Approximate values from a learned model for possibly hypothetical materials

Task: estimate the ML-HSE06 with spin–orbit coupling result for the InGaAs (81.25% In)/InGaSb (43.75% In) interface on InP₀.₅Sb₀.₅(110) (remark: this method failed a lab check).
Answer: valence band step from In₀.₄₃₇₅Ga₀.₅₆₂₅Sb to In₀.₈₁₂₅Ga₀.₁₈₇₅As -0.56 eV

Task: estimate the ML-r2SCAN+rVV10 result for orthorhombic CdZnInOF₅ (space group No. 65).
Answer: hole effective mass 2.19 m_e

Task: estimate the ML-HSE result for cubic Cs₇Mg₃P₃H₁₃ (space group No. 198).
Answer: predicted band-gap energy 2.85 eV

Task: estimate the ML-r2SCAN+rVV10 result for Pd(001)/TiSi₂(010) (C49 type) (remark: this method failed a lab check).
Answer: work of separation W_sep 4.52 J/m²